Predictions of a model fitted to DFT for possibly hypothetical materials:

With ML-r²SCAN, we obtain for Pt₃Mg₈Ga [Pm3̄m] a S-wave velocity V_S of 2.20 km/s.

With ML-r²SCAN, we obtain for HfAs₂In [P4/mmm] a S-wave velocity V_S of 1.92 km/s.

With ML-r²SCAN+U, we obtain for FeTeO₄ [P2₁/c] a S-wave velocity V_S of 3.67 km/s.

With ML-r²SCAN, we obtain for Mo₄Fe₂C [Fd3̄m] a S-wave velocity V_S of 3.64 km/s.

Calculations on YZrIr4 [F-43m] with ML-r²SCAN yield a S-wave velocity V_S of 2.68 km/s.

Calculations on Ba₈IrNi₂ [C2/m] with ML-r²SCAN yield a S-wave velocity V_S of 1.140 km/s.

With ML-r²SCAN, we obtain for Ru₂Pt₂O₇ [Fd3̄m] a S-wave velocity V_S of 3.50 km/s.

Calculations on Sr13Ba2 [P-1] with ML-r²SCAN yield a S-wave velocity V_S of 1.49 km/s.

Calculations on Pt3Bi2S2 [I213] with ML-r²SCAN yield a S-wave velocity V_S of 1.084 km/s.

With ML-r²SCAN+rVV10, we obtain for La₄SbBi₂Te [P2/m] a S-wave velocity V_S of 2.10 km/s.

With ML-r²SCAN+rVV10, we obtain for Ca₆P₃N [R3̄] a S-wave velocity V_S of 2.85 km/s.

With ML-r²SCAN, we obtain for Y5SiSe4 [I4/m] a S-wave velocity V_S of 2.96 km/s.

Calculations on HfTiSnC [P6₃mc] with ML-r²SCAN yield a S-wave velocity V_S of 3.23 km/s.

Calculations on LaAu₂SnSi [I4mm] with ML-r²SCAN yield a S-wave velocity V_S of 1.90 km/s.

With ML-r²SCAN, we obtain for ordered Ba₀.₅Sr₀.₅Ge [Pmc2₁] a S-wave velocity V_S of 2.23 km/s.

Calculations on IrNi₃ [P4₂/mnm] with ML-r²SCAN yield a S-wave velocity V_S of 2.93 km/s.